Machine-learning estimates, not calculations

When the 1NN complex of Zn substituting for Ga with La occupying one Ga site in zinc-blende GaAs is calculated with ML-estimated HSE06 (remark: shallow levels aren't counted), the charge transition level (0/-1) below the conduction band minimum is 1.25 eV.

When Be substituting for Al next to an extra, interstitial Co atom in 2H-AlN is calculated with ML-estimated HSE06 (remark: shallow levels aren't counted), the 0/-1 transition level relative to the CBM (downward) is 0.32 eV.

We ran ML-estimated HSE06 on substitutional Fe on the Hf site with a single Li interstitial as its nearest neighbour in monoclinic HfO2 (remark: shallow levels aren't counted) and found that its transition level below conduction band (0/-1) is 2.76 eV.

We ran ML-HSE06 on the B_Zr-V_Zr pair in Hf0.5Zr0.5O2 in hafnia's polar orthorhombic form, with Hf and Zr in alternate (001) planes (remark: shallow levels aren't counted) and found that its -2/-3 level below the conduction band minimum is 3.74 eV.

We ran ML-HSE06 on F on the O site next to a Fe_i interstitial in monoclinic ZrO2 in P21/c (remark: shallow levels aren't counted) and found that its 0/-1 level below the conduction band minimum is 0.32 eV.

When one B atom in place of a host W atom adjacent to substitutional Ca on the W site in 2H-WSe2 in P63/mmc is calculated with estimated HSE06 (remark: shallow levels aren't counted), the transition level below conduction band (-2/-3) is 0.21 eV.